Estimates, from a fitted model

Each compound, then its ML-estimated bulk modulus [GPa]
Co₂SbSc: 138
NdGePt (P63mc): 133
NaCaF3: 57
EuYS3: 76
Ce0.8Nd0.2S1.9: 76
I3N: 8.4
Nb0.19Ta0.81S2: 56
FeNi₄Hg₃: 126
Ag₂Se₃Mo₃O₁₆: 45.4
Pd₂₁B₆Sb₂: 180
Cs₀.₀₃Rb₀.₉₇ (Im3̄m, #229): 2.42
GeSeTa: 101
MgSc₃O: 90
SrMg(SiO3)2: 104
Tb₂Rh₂O₇: 196
SmO₂: 167